Estimated by a model fitted to DFT

compound & functional & remark & interfacial work of separation [J m-2] \\
\hline
Y2BiO2(001) (I4/mmm)/TaP(103) (I41md) & estimated r2SCAN+rVV10 & - & 2.56 \\
Bi(0001) (R-3m)/MoP2(111) (Cmc21) & estimated r2SCAN+rVV10 & - & 0.79 \\
Ni2B(110) (I4/mcm)/Sr(10-10) (P63/mmc) & estimated r2SCAN+rVV10 & - & 3.05 \\
Ta6S(100) (C2/c)/Sr2B2O5(101) (P21/c) & estimated r2SCAN+rVV10 & this method failed a lab check: work of separation & 1.19 \\
TiSe2(0001) (P-3m1)/CsAgO(110) (I4/m) & estimated r2SCAN+rVV10 & this method failed a lab check: work of separation & 0.4 \\
Mo2C(010) (Pbcn)/PtGe(101) (Pnma) & estimated r2SCAN+rVV10 & - & 3.38 \\
Pna21 ZnSiN2(100) on P-3m1 BaMg2Sb2(10-11) & estimated r2SCAN+rVV10 & - & 1.31 \\
P-6m2 NbN(10-11) on Fm-3m Li2S(111) & estimated r2SCAN+rVV10 & this method failed a lab check: work of separation & 1.2 \\